Compound	Space group	Case	Theory	Remark	Result
ordered In0.5Ga0.5N	I-42d	Fe_Ga center	ML-hybrid DFT (HSE06)	further charges may be stable	(+/0) CTL above the VBM 0.23 eV
Al2HfSe5	R3m	-	ML-r²SCAN+rVV10	-	m_h 0.76 m₀
Rh(111) on an YTaO4(010) (M′-fergusonite structure) substrate	-	-	ML-r²SCAN+rVV10	this method failed a lab check	work of interfacial separation per unit area 0.92 J m-2
Lu2TiO5	Cmcm	-	ML-DFT (r2SCAN)	without LO-TO splitting	highest Γ-point phonon frequency 758 cm-1
Cs2PdTeO6	P-3m1	temperature: 300 K	ML-DFT (r2SCAN)	-	κ_lat without phonon-isotope scattering 7.8 W m⁻¹ K⁻¹
rhombohedral CuAlO2(01-12) on orthorhombic PbCl2(001)	-	-	ML-r²SCAN+rVV10 with HSE06 band edges	-	band offset VBM(CuAlO2) − VBM(PbCl2) 1.87 eV
Sr3As8Te3	Fd-3m	-	ML-r²SCAN+rVV10	-	predicted bandgap energy 0.44 eV
LiSiAsTe	Pca21	-	ML-DFT (r2SCAN)	-	ΔH_f -0.46 eV atom⁻¹
BaCu2O3 (1 1 0)	Cmmm	from the bulk band edges	ML-DFT (r2SCAN)	-	VBM depth below vacuum 3.91 eV
Zn in the Al matrix (T = 800 K)	-	-	ML-DFT (r2SCAN)	-	ΔG_seg at grain boundaries -0.16 eV
CaNi(SeO4)2	R-3	-	ML-r²SCAN+U	-	shear modulus 34.4 GPa
ReGaSnS4 (1 1 2)	I-4	-	ML-DFT (r2SCAN)	-	surface formation energy 0.38 J m-2
interface of β-Al0.5In0.25Ga1.25O3 with β-Al1.25In0.25Ga0.5O3 on β-Ga2O3(001)	-	-	an ML model of a dielectric-dependent hybrid+SOC	this method failed a lab check	band offset VBM(β-Al0.5In0.25Ga1.25O3) − VBM(β-Al1.25In0.25Ga0.5O3) 0.28 eV
NaBaInP2	I-4m2	-	ML-HSEsol	-	predicted bandgap energy 1.19 eV
film of monoclinic AlNbO4(001) on tetragonal SnF4(001)	-	-	ML-r²SCAN+rVV10	this method failed a lab check	interface separation energy 0.38 J m-2
amorphous Ge0.14Si0.32Sb0.33S0.21	-	-	ML-r²SCAN+rVV10	a learned potential made the glass	elastic modulus 47.5 GPa
Y13Te12As3P	P21/m	-	ML-r²SCAN+rVV10	-	shear modulus 34.5 GPa
Ba2GeO3	C2/m	-	ML-hybrid DFT (HSE06)	-	predicted bandgap energy 2.94 eV
amorphous Ti0.64Si0.29Ta0.07O2.04	-	-	ML-r²SCAN+rVV10	a learned potential made the glass	ΔE_f -3.16 eV atom⁻¹
Pb3SnGe4Te8	Cm	-	ML-r²SCAN+rVV10	without LO-TO splitting	highest Γ-point phonon frequency 148 cm-1
EuAl4	I4/mmm	migration of the europium vacancy, path: the easiest	ML-r²SCAN on a learned potential's paths	-	diffusion barrier 2.07 eV
amorphous Si76Mg24 oxynitride with 19% N	-	-	ML-hybrid DFT (HSE06)	a learned potential made the glass	predicted energy gap including band tails 4.65 eV
interface of Ag0.5Na0.5TaO3 with CaGe0.25Ti0.75O3 on K0.5Na0.5NbO3(001)	-	-	an ML model of a dielectric-dependent hybrid+SOC	this method failed a lab check	band offset VBM(Na0.5Ag0.5TaO3) − VBM(CaTi0.75Ge0.25O3) 0.44 eV
amorphous Zr0.49Si0.32Nb0.19O2.1	-	-	ML-r²SCAN+rVV10	a learned potential made the glass	elastic modulus 94 GPa